Estimates, from a fitted model

For each compound: ML-estimated band gap [electron volts]; ML-estimated temperature of fusion [K]; ML-estimated modulus of compression [GPa]; ML-estimated atomic volume Ω [Å^3]
Ag$_{0.94}$In$_{0.8}$Sn$_{0.06}$Se$_2$: 1.24, 1096, 43.9, 27
Ca4As2O0.4S0.6 (I4/mmm): 1.73, 1810, 56, 24
KSr$_4$Sb$_3$O$_{12}$: 4.11, 1901, 128, 13.8
PdSeO: 1.08, 1029, 56, 16.6
Cs$_2$AgBiCl$_{5.82}$I$_{0.18}$: 2.69, 797, 26.7, 32
GaAs$_{0.13}$P$_{0.87}$ (#216): 2.13, 1578, 84, 21
Ba5(AlSe4)2: 3.01, 1590, 37.1, 30
CsCd4In5S12: 2.40, 1236, 45.4, 25
ZnSe$_{0.89}$Te$_{0.11}$: 2.42, 1676, 64, 23
Ni$_{0.8}$Si$_{0.2}$Cr$_2$Se$_4$: 0.58, 1293, 68, 18.6
Cs$_3$PW$_3$O$_{12.75}$S$_{0.25}$: 3.11, 1126, 51, 16.9
Cs$_2$ZnSnS$_4$: 3.14, 1140, 20.1, 31
Rb$_2$SiTeO$_6$: 4.26, 1333, 62, 15.1
CsLaTi$_3$S$_8$: 0.73, 1425, 38.7, 24
AgBSe2: 2.78, 929, 69, 19.1
Ca5.99As0.01Na2Mn2Ru2O17: 1.21, 1602, 116, 11.8
Bi$_2$Se$_{2.24}$S$_{0.76}$: 0.42, 980, 41.7, 28
SbTeOs$_{0.92}$Ru$_{0.08}$: 0.34, 1573, 119, 22
RbLi₂Ta₃O₉: 4.04, 1857, 145, 11.9
K$_2$Zr$_2$Mo$_3$O$_{16}$: 3.45, 1354, 31.7, 16.7
CsScTe$_2$: 1.78, 1462, 29.1, 36
Na$_{1.9}$K$_{0.1}$CdInF$_7$: 6.27, 1050, 51, 14.0
NaZn2B3S6.58Se0.42: 3.22, 985, 32.1, 20
magnesium germanium phosphide: 2.08, 1318, 71, 22
La$_3$GaFeTe$_7$: 0.53, 1386, 41.2, 31
AgGa$_{0.4}$In$_{0.6}$Se$_2$: 1.47, 1135, 47.5, 26
Ag$_3$SeI$_{0.82}$Br$_{0.18}$: 0.89, 912, 42.4, 24
Mg$_{0.1}$Sr$_{0.9}$Ta$_2$N$_4$: 1.50, 2056, 197, 12.6
AsSeF$_{0.2}$I$_{0.8}$: 1.71, 563, 18.4, 29
Cd2Se0.1S0.9O3F2: 4.57, 1052, 52, 14.1
Al$_{0.94}$Ga$_{0.06}$F$_3$: 11.06, 1183, 40.9, 10.9
Se$_{0.96}$S$_{0.04}$: 1.92, 464, 14.6, 28